Values estimated by a neural network for known or invented materials (not calculations):

Formula, Symmetry, Functional, Unscreened intraband plasma energy [eV]
ScCu4Si2, R-3m, ML-r²SCAN, 5.44
monoclinic CuSc₇Mg₉LaCa₇, "C2, #5", ML-r²SCAN, 1.91
monoclinic Au₆Ga₂GeSb, "C2/m, #12", ML-r²SCAN, 5.52
monoclinic cobalt diantimonide, "P2₁/c, #14", ML-r²SCAN, 1.52
monoclinic KPt₂Si₂, "P2₁/m, #11", ML-r²SCAN, 3.49
orthorhombic Al₃In₃La₂, "Pmmm, #47", ML-r²SCAN, 5.18
Ba4Cu5Sn4Pd8Pt, P42/mnm, ML-r²SCAN, 3.54
orthorhombic AuNi₂Y₂, "Cmmm, #65", ML-r²SCAN, 4.58